Machine-learning estimates, not calculations

Fm-3m LaBi(100)/P-3m1 Co2AlSi2(11-20) stack by ML-r²SCAN+rVV10 => work of interfacial separation 1.73 J/m²
Fm-3m Co2MnSi(111)/R-3m TlErS2(0001) stack by ML-r²SCAN+rVV10 (remark: this method failed a lab check: work of separation) => work of interfacial separation 1.13 J/m²
I4_1/amd YSi2(101)/Pm-3m TbMg(100) stack by ML-r²SCAN+rVV10 => work of interfacial separation 2.58 J/m²
P6_3/mmc Ta3AlC2(0001)/P6_3mc BeO(0001)A stack by ML-r²SCAN+rVV10 (remark: this method failed a lab check: work of separation) => work of interfacial separation 3.02 J/m²
Fm-3m Au(100)/P3_121 GeO2(10-10) stack by ML-r²SCAN+rVV10 (remark: this method failed a lab check: work of separation) => work of interfacial separation 1.72 J/m²
P-31c Ti3O(10-11)/P-6m2 WN(0001) stack by ML-r²SCAN+rVV10 => work of interfacial separation 5.72 J/m²
I4_1md NbP(101)/P31c Ge3N4(10-10) stack by ML-r²SCAN+rVV10 (remark: this method failed a lab check: work of separation) => work of interfacial separation 2.09 J/m²
Pnnm FeAs2(010)/R3c BiAlO3(11-20) stack by ML-r²SCAN+rVV10 => work of interfacial separation 1.17 J/m²
I4_1md NbP(103)/Pm-3m TmMg(100) stack by ML-r²SCAN+rVV10 => work of interfacial separation 3.16 J/m²
I4/mcm Nb5Si3(100)/Fd-3m LuIr2(100) stack by ML-r²SCAN+rVV10 => work of interfacial separation 4.72 J/m²
F-43m AlAs(110)/I4/mmm Sr2TiO4(001) stack by ML-r²SCAN+rVV10 => work of interfacial separation 1.1 J/m²
Bi(0001) coating on Li3PO4(010) (lithiophosphate type) by ML-r²SCAN+rVV10 (remark: this method failed a lab check: a work of adhesion's change between two substrates) => work of separation (WoS) 0.26 J/m²
Pm-3m CuAu3(110) on Fm-3m Pb(110) by ML-r²SCAN+rVV10 => work of interfacial separation 1.82 J/m²
P4/mmm TiAl(001)/Fm-3m Rh(110) stack by ML-r²SCAN+rVV10 => work of interfacial separation 5.94 J/m²
Fd-3m ScNi2(100) on P63/mmc AuSn(10-11) by ML-r²SCAN+rVV10 => work of interfacial separation 2.94 J/m²
P6_3mc CdS(11-20)/I4_1/a HfGeO4(001) stack by ML-r²SCAN+rVV10 => work of interfacial separation 0.6 J/m²